ML estimates for materials that may not exist (not calculations):

Mg2Cu on Ge(111)
functional: ML-r²SCAN
interfacial energy: 0.39 J/m^2

Sc₉Ga₉Cu₆Sb₂Mo₆ (P1̄)
functional: ML-r²SCAN
bulk modulus: 123 GPa

Lu₆AlO₁₂ (R3̄)
functional: ML-r²SCAN
estimated band gap: 0.00 eV

Ni₃Fe₂Mg₃O₈ (Pmmn)
functional: ML-r²SCAN+U
mh*: 11.4 mₑ

Cu₁₂Pa₂Sr₃Ge₃Se₂₀ (C222₁)
functional: ML-r²SCAN
me*: 4.2 mₑ

Sc₃NS₂ (P3̄m1)
functional: ML-r²SCAN
bulk modulus: 132 GPa

In3BP2Se4S3 (P-1)
functional: ML-r²SCAN+rVV10
bulk modulus: 20.5 GPa

Nb₃NaO₈ (P2₁/c), at 300 kelvin
functional: ML-r²SCAN
lattice thermal conductivity κ_pure of isotopically pure material: 2.84 W/m·K

ZrCa₃Si₂O₉ (C2)
functional: ML-DD-r²SCANH
estimated band gap: 7.98 eV

glassy ITO (In:Sn = 61:39)
functional: ML-r²SCAN+rVV10
remark: a learned potential made the glass
per-atom formation energy: -1.77 eV atom⁻¹

(221)-oriented Sn₂TcSc₂ surface (P4/mbm)
functional: ML-r²SCAN
γ_surf: 1.22 J/m^2

BeLiKH₄ (P6₃)
functional: ML-r²SCAN
E_form: -0.36 eV atom⁻¹